Approximate values from a learned model for materials that may not exist (not calculations).

compound & space group & system & functional & result \\
\hline
Al$_2$SbP & I$\bar{4}$2d, no. 122 & Sb_Al–Al_Sb double antisite, charge: 0 & ML-r2SCAN+rVV10 & total energy change on exchanging the positions of two nearby atoms 2.81 eV \\
K11U2Nb6Se16 & P321 & - & ML-r2SCAN+rVV10 & estimated E$_g$ 0.05 eV \\